* MgK4SeS2 [P-1, #2]: ML-r2SCAN, quasi-harmonic to first order mean linear thermal expansion coefficient at 300 K from r2SCAN 26 ppm/K
* cubic LaPt2(100) on trigonal Si3N4(10-10): ML-r2SCAN+rVV10 with HSE06 band edges (remark: this method failed a lab check) n-SBH 3.8 eV
* CuS2–AlAs(110) interface: ML-r2SCAN with HSE06 band edges (remark: this method failed a lab check) n-SBH 1.0 eV
* BiAlO3/KxNa1−xSbO3 (x = 0.5) interface (substrate: SrTiO3(001)): an ML model of a dielectric-dependent hybrid + SOC (remark: this method failed a lab check) conduction band lineup (K0.5Na0.5SbO3 measured from BiAlO3) -1.4 eV
* SrSn0.25Ti0.75O3/SrGeO3 on BaTiO3(001): an ML model of a dielectric-dependent hybrid + SOC (remark: this method failed a lab check) conduction band lineup (SrGeO3 measured from SrSn0.25Ti0.75O3) -1.5 eV
* CoLiSiO4 [C2, #5]: ML-r2SCAN+U (remark: without LO-TO splitting) highest Γ-point phonon frequency 995 cm-1
* Ir(001)/PbF2(111) (fluorite type): ML-r2SCAN+rVV10 with HSE06 band edges n-SBH 3.0 eV
* Au(001)/CaMoO4(112) (scheelite type): ML-r2SCAN+rVV10 with HSE06 band edges n-SBH 1.3 eV
* a-SiO2/crystalline Ta3HfN4 interface: ML-r²SCAN (remark: a learned potential made the glass) unrelaxed work of adhesion 0.5 J m-2
* IrTe2 (iridium ditelluride) [C2/m, #12]: ML-PBEsol + SOC electrical resistivity at 300 K 33 μΩ·cm
* Tl2ZrLi6Cl14 [Pnnm, #58]: ML-r²SCAN me* 3 m₀
* K6Ge2O7 [P-3, #147]: ML-DD-r2SCANH with spin-orbit coupling estimated energy band gap 7.1 eV